## Sc$_{16}$Sb$_{15}$Te (Im-3m)
ML-HSE results
predicted bandgap: 0.00 eV

## Na$_2$TeO$_3$ (sodium tellurate(IV)) (C2/c)
ML-HSE results
predicted bandgap: 4.50 eV

## C$_{25}$H$_{25}$BrO$_5$ (P1)
ML-HSE results
predicted bandgap: 4.04 eV

## Cr$_2$Po$_2$ICl (Pmm2)
ML-HSE results
predicted bandgap: 0.03 eV

## Ag$_{24}$Si$_7$BO$_{32}$ (R3)
ML-HSE results
predicted bandgap: 0.06 eV

## Na2ReCl5F (I4mm)
ML-HSE results
predicted bandgap: 2.97 eV

## MgZnSn$_2$O$_6$ (R3)
ML-HSE results
predicted bandgap: 3.68 eV

## Li$_3$Ac$_5$(NbO$_4$)$_6$ (P1)
ML-HSE results
predicted bandgap: 4.25 eV

## Cd$_{24}$Be$_7$PdO$_{32}$ (C2/m)
ML-PBE0 results
predicted bandgap: 1.79 eV

## Na$_6$LiTl$_2$Br$_3$Cl$_6$ (P-1)
ML-HSE results
predicted bandgap: 4.48 eV

## Ba$_5$(AsO$_4$)$_3$Cr (P2$_1$/m)
ML-HSE results
predicted bandgap: 4.16 eV

## Rb$_4$Y$_3$BiS$_8$ (P312)
ML-HSE results
predicted bandgap: 3.25 eV

## Rb2Cu(O2)Cl4 (I4/mmm)
ML-HSE results
predicted bandgap: 2.83 eV

## Ra$_3$Ti$_2$IrO$_9$ (P-3m1)
ML-HSE results
predicted bandgap: 0.74 eV

## YGdSe3 (R3c)
ML-HSE results
predicted bandgap: 2.85 eV

## CaSnO3 (R-3)
ML-HSE06+D3 results
predicted bandgap: 4.91 eV

## K2NaSc5S9 (C2/c)
an ML model of an optimally tuned hybrid with spin-orbit coupling results
predicted bandgap: 3.10 eV

## Ag$_2$HfS$_3$ (C2/m)
ML-GW (G₀W₀@r2SCAN) results
predicted bandgap: 2.10 eV

## Sr6YRh(BO3)6 (R-3)
ML-HSE results
predicted bandgap: 4.27 eV

## TcIr$_3$O$_4$F$_6$ (C2/c)
ML-HSE results
predicted bandgap: 1.11 eV

## Tl$_5$SbSe$_4$ (C2/m)
ML-HSE results
predicted bandgap: 0.22 eV

## Ba$_9$Ca$_3$I$_8$O$_8$ (Pnma)
ML-HSE results
predicted bandgap: 4.19 eV

## Mg3ZnSe4 (P-43m)
ML-HSEsol results
predicted bandgap: 3.19 eV

## LaPd$_2$SnBi (P4/nmm)
ML-HSE results
predicted bandgap: 0.00 eV